Rough figures, taken from calculations and perturbed at random

Sc on Hf's site next to Ta on Hf's site in HfZrO4 (space group Pc) (an ordered alloy) was studied in approximate HSE06 hybrid DFT, where its transition level below conduction band (0/-1) equals 1.3 eV.
A P(Si)-P(Si) pair in zinc-blende Si₀.₅Ge₀.₅ (compositionally ordered alloy) was studied in approximate HSE06 hybrid DFT (remark: P_Si–P_Si can rearrange into a lower defect; P_Si(+1) can rearrange into a lower defect), where its binding energy (positive if they attract) (P_Si(+1) + P_Si(+1) + e⁻ → P_Si–P_Si(+1)) equals -0.18 eV.
S migration by the interstitial mechanism in GeO2 (space group P3121) (α-quartz, charge +2) was studied in approximate r2SCAN meta-GGA, where its migration barrier (in all three dimensions) equals 1.5 eV.
Within approximate HSE06 hybrid DFT, F on O's site next to Mg on Zr's site in monoclinic ZrO2 (space group P21/c) is found to have a binding energy (positive if they attract) (F_O(+1) + Mg_Zr(-2) → F_O–Mg_Zr(-1)) of 1.17 eV.
Within approximate HSE06 hybrid DFT, a Mg(C)-N(C) pair in cubic diamond (carbon) is found to have a transition level above valence band (0/-1) of 2.32 eV.
Within approximate HSE06 hybrid DFT, B on Si's site next to C on O's site in alpha-quartz SiO2 (space group P3221) is found to have a transition level above valence band (+1/0) of 3.88 eV.
Within approximate HSE06 hybrid DFT, an Al(Hf)-Zr(Hf) pair in ferroelectric orthorhombic hafnium oxide (remark: the host may rearrange around Al_Hf(+1)) is found to have a binding energy (positive if they attract) (Al_Hf(+1) + Zr_Hf(0) → Al_Hf–Zr_Hf(+1)) of 0.1 eV.
A V(N)-Hᵢ pair in sinoite (disilicon dinitride oxide) was studied in approximate HSE06 hybrid DFT (remark: v_N–H_i(+4) may not be converged; v_N–H_i can rearrange into a lower defect; at or just beyond a band edge in HSE06), where its transition level above valence band (+4/+2) equals -0.04 eV.